According to ML-r²SCAN+U, Ti₂SnO₆ (C2/m, monoclinic) has a hole effective mass of 1.93 m₀. At the ML-r²SCAN+rVV10 level, RbTlSiTe₂S (C2/m, monoclinic) shows a hole effective mass of 0.91 m₀.